Compound & Space group & Case & Theory & Result \\
\hline
Cs3Na4VFe2F15 & Pm & at 300 K & ML-r2SCAN+U & κ$_{L}$ (isotopically pure) 0.9 W/mK \\
orthorhombic Rb$_{3}$Cu$_{2}$O$_{4}$ & Cmcm & 300 K & ML-r²SCAN & κ$_{L}$ (isotopically pure) 1.8 W/mK \\
Be4MnSe5 & R3m & at 300 K & ML-r²SCAN & κ$_{L}$ (isotopically pure) 33 W/mK \\
monoclinic Cu$_{3}$As$_{2}$O$_{8}$ & P2$_{1}$/c & 300 K & ML-r²SCAN & κ$_{L}$ (isotopically pure) 6 W/mK \\
tetragonal Li$_{2}$ZnGeSe$_{4}$ & I$\bar{4}$ & temperature: 300 & ML-r²SCAN & isotope-pure κ$_{ph}$ at T = 300 K, averaged over directions (BTE, r2SCAN) 7 W/mK \\
orthorhombic Mg$_{2}$NbN$_{3}$ & Amm2 & - & ML-r²SCAN & isotope-pure κ$_{ph}$ at T = 300 K, averaged over directions (BTE, r2SCAN) 34 W/mK \\
Cd4TeSe3 & Pmm2 & - & ML-r2SCAN+rVV10 & isotope-pure κ$_{ph}$ at T = 300 K, averaged over directions (BTE, r2SCAN) 4 W/mK \\
monoclinic FeTe$_{2}$PO$_{5}$ & Cm & 300 K & ML-r²SCAN & κ$_{L}$ (isotopically pure) 2.5 W/mK \\